Machine-learning estimates for possibly hypothetical materials

Calculations on a neutral strontium vacancy in Sr6La2As3P3 (Pbam, #55) (in the strontium-rich limit) with ML-r²SCAN+rVV10 yield a defect formation enthalpy ΔH_f of 3.81 eV.